ML estimates for materials that may not exist (not calculations)

ML-r2SCAN+rVV10 gives amorphous Ge34Sn9Y35Se22 (remark: a learned potential made the glass) a formation energy of -0.91 eV/atom.
ML-r2SCAN+rVV10 predicts that amorphous Ge3Ga97 (remark: a learned potential made the glass) has a formation energy of 0.08 eV/atom.
ML-r2SCAN+rVV10 predicts that amorphous Ge18Te74Si8 (remark: a learned potential made the glass) has a formation energy of 0.06 eV/atom.
ML-r2SCAN+rVV10 predicts that amorphous Sr38Te18Se44 (remark: a learned potential made the glass) has a formation energy of -1.31 eV/atom.
ML-r2SCAN+rVV10 gives amorphous 61.3SnO2-23.1MgO-8.7In2O3-6.9Ga2O3 (mol%) (remark: a learned potential made the glass) a formation energy of -1.97 eV/atom.
ML-r2SCAN+rVV10 gives amorphous Zr72Ta15Si13 oxide (remark: a learned potential made the glass) a formation energy of -3.46 eV/atom.
ML-DFT-r2SCAN predicts that amorphous Sr64Ti22Zr14 (remark: a learned potential made the glass) has a formation energy of 0.18 eV/atom.
ML-r2SCAN+rVV10 predicts that amorphous 58ZnO-29GeO2-13MgO (mol%) (remark: a learned potential made the glass) has a formation energy of -1.81 eV/atom.
ML-r2SCAN+rVV10 gives amorphous 84SiO2-16WO3 (mol%) (remark: a learned potential made the glass) a formation energy of -2.80 eV/atom.
ML-DFT-r2SCAN gives amorphous Co64Ta23P13 (remark: a learned potential made the glass) a formation energy of -0.15 eV/atom.
ML-r2SCAN+rVV10 gives amorphous Si76H24 (ρ = 1.990 g/cm³) (remark: a learned potential made the glass) a formation energy of 0.23 eV/atom.
ML-r2SCAN+rVV10 predicts that amorphous Al64Ag18W15Si3 oxide (remark: a learned potential made the glass) has a formation energy of -2.70 eV/atom.
ML-r2SCAN+rVV10 predicts that amorphous Zr58Al33Y9 oxide (remark: a learned potential made the glass) has a formation energy of -3.55 eV/atom.
ML-r2SCAN+rVV10 predicts that amorphous Al11Sb6Se83 (remark: a learned potential made the glass) has a formation energy of -0.17 eV/atom.
ML-DFT-r2SCAN gives amorphous Ni38Fe30Ta13P19 (remark: a learned potential made the glass) a formation energy of -0.25 eV/atom.
ML-r2SCAN+rVV10 gives amorphous Ni46Y30Ta21La3 oxide (remark: a learned potential made the glass) a formation energy of -2.89 eV/atom.